Surrogate-model predictions

Within ML-r2SCAN+rVV10, P21/c Pd7Se2(001) on P-6m2 MoP(0001) is found to have a work of separation of 3.88 J/m².

Sr₃SnO(110) covered by HfMo₂(110) was studied in ML-r2SCAN+rVV10, where its work of separation equals 1.93 J/m².

Within ML-r2SCAN+rVV10, CuGaTe₂(110) covered by Po(100) (remark: this method failed a lab check: work of separation) is found to have a work of separation of 0.39 J/m².

Fd-3m LaNi2(111) on Fd-3m C(111) was studied in ML-r2SCAN+rVV10 (remark: this method failed a lab check: work of separation), where its work of separation equals 4.08 J/m².

Within ML-r2SCAN+rVV10, Fm-3m Pt(100) on Cmcm ZrGe2(021) is found to have a work of separation of 3.96 J/m².

Rh(001)/TiO2-terminated BaTiO₃(001) (cubic perovskite structure) was studied in ML-r2SCAN+rVV10 (remark: this method failed a lab check: a work of adhesion's change between two substrates), where its work of separation equals 1.87 J/m².

Cr₂AlC(0001) covered by IrGe₄(101̄1) was studied in ML-r2SCAN+rVV10, where its work of separation equals 3.76 J/m².

Within ML-r2SCAN+rVV10, CdGeAs₂(110) covered by Mo₃Te₄(011̄2) (remark: this method failed a lab check: work of separation) is found to have a work of separation of 0.6 J/m².

K₃AuO(110) covered by cubic ZrO₂(110) was studied in ML-r2SCAN+rVV10, where its work of separation equals 0.72 J/m².

Within ML-r2SCAN+rVV10, RbLaSe₂(112̄0) covered by PtSe₂(0001) (remark: this method failed a lab check: work of separation) is found to have a work of separation of 0.42 J/m².

Pm-3m LuPd(100) on Pm-3m ThRh3(100) was studied in ML-r2SCAN+rVV10, where its work of separation equals 4.91 J/m².

Within ML-r2SCAN+rVV10, BaSe₃(001) covered by BaTiF₆(101̄0) is found to have a work of separation of 0.43 J/m².

YNiSb(100) covered by ThGe(100) was studied in ML-r2SCAN+rVV10 (remark: this method failed a lab check: work of separation), where its work of separation equals 2.61 J/m².

K(111) covered by Sr(0001) was studied in ML-r2SCAN+rVV10, where its work of separation equals 0.42 J/m².

Within ML-r2SCAN+rVV10, LiZnP(110) covered by SrHBr(001) is found to have a work of separation of 0.23 J/m².

Cr(110)/Ga₂O₃(010) (β-gallia structure) was studied in ML-r2SCAN+rVV10 (remark: this method failed a lab check: a work of adhesion's change between two substrates), where its work of separation equals 3.1 J/m².

MnSb(101̄0) covered by WSi₂(001) was studied in ML-r2SCAN+rVV10, where its work of separation equals 1.81 J/m².

PtSe₂(0001) covered by Ra(110) was studied in ML-r2SCAN+rVV10, where its work of separation equals 1.11 J/m².

CuAu(101)/YAlO₃(010) (orthorhombic perovskite structure) was studied in ML-r2SCAN+rVV10 (remark: this method failed a lab check: a work of adhesion's change between two substrates), where its work of separation equals 1.64 J/m².

Within ML-r2SCAN+rVV10, LaOBr(001) covered by Te₂SO₇(010) is found to have a work of separation of 0.19 J/m².

Within ML-r2SCAN+rVV10, LiGa(111) covered by RuAl(110) is found to have a work of separation of 2.54 J/m².

Hf₂N₂S(011̄1) covered by Te(101̄0) was studied in ML-r2SCAN+rVV10, where its work of separation equals 0.43 J/m².

Rb₂Te(111) covered by PrB₆(111) was studied in ML-r2SCAN+rVV10 (remark: this method failed a lab check: work of separation), where its work of separation equals 0.53 J/m².

Within ML-r2SCAN+rVV10, TiGa₃(001) covered by Nb₅N₆(101̄0) is found to have a work of separation of 3.39 J/m².